Neural-network predictions for real and hypothetical materials.

We ran ML-DFT (r2SCAN) on GaMgB6 (Cmce) and found that its electronic permittivity is 10.0.
We ran ML-r²SCAN and r²SCAN+rVV10 on Be2Mg2TeO3 (C2) and found that its electronic permittivity is 4.06.
When MgSr2H4F2 (I4/mmm) is calculated with ML-hybrid DFT (HSE06), the electronic permittivity is 3.20.
We ran ML-DFT (r2SCAN) on Be3Mg6GeTe9S2 (C2/c) and found that its electronic permittivity by r2SCAN is 6.32.
When Zn2Mg4Te5S (Pmn2_1) is calculated with ML-hybrid DFT (HSE06), the electronic permittivity is 5.43.
We ran ML-DFT (r2SCAN) on Ca2Tm3As3TeS (Cm) and found that its electronic permittivity by r2SCAN is 9.2.
We ran ML-DFT (r2SCAN) on AlGaCdSe4 (Ama2) and found that its electronic permittivity by r2SCAN is 5.92.
We ran ML-DFT (r2SCAN) on BiGaTe2 (R3m) and found that its electronic permittivity is 24.2.
When CoCa2EuF8 (I422) is calculated with ML-r²SCAN+U and HSE06, the electronic permittivity is 2.37.
When YTaS4 (P2/c) is calculated with ML-DFT (r2SCAN), the electronic permittivity is 8.1.
When Au2SrSiTe4 (I222) is calculated with ML-DFT (r2SCAN), the electronic permittivity by r2SCAN is 8.7.
When KNaPbF6 (P-31c) is calculated with ML-r²SCAN and HSE06, the electronic permittivity is 1.94.
When GaCd2LiSe4 (Pmn2_1) is calculated with ML-DFT (r2SCAN), the electronic permittivity by r2SCAN is 5.70.
When Al2AgLiTe4 (Pc) is calculated with ML-DFT (r2SCAN), the electronic permittivity by r2SCAN is 6.43.
We ran ML-r²SCAN+U and HSE06 on MoRb2F6 (P-3m1) and found that its electronic permittivity is 2.22.
When SrH4As2O4 (C2/c) is calculated with ML-hybrid DFT (HSE06), the electronic permittivity is 2.82.
When WScAlO6 (P-31c) is calculated with ML-hybrid DFT (HSE06), the electronic permittivity is 4.46.
We ran ML-hybrid DFT (HSE06) on MnGa2SbO6 (P1) and found that its electronic permittivity is 4.29.
When Sr4MnTiO8 (Cmmm) is calculated with ML-hybrid DFT (HSE06), the electronic permittivity is 4.55.
We ran ML-hybrid DFT (HSE06) on KLi3CePu3F24 (R-3) and found that its electronic permittivity is 2.36.
When InBa2SbS5 (Pnma) is calculated with ML-r²SCAN and r²SCAN+rVV10, the electronic permittivity is 5.94.
When Zn9O10 (P-1) is calculated with ML-r²SCAN+U and HSE06, the electronic permittivity is 4.03.
When ScZrLaO5 (Pnma) is calculated with ML-DFT (r2SCAN), the electronic permittivity is 4.34.
When Nb3Hf4Ba2O15 (P-1) is calculated with ML-hybrid DFT (HSE06), the electronic permittivity is 5.32.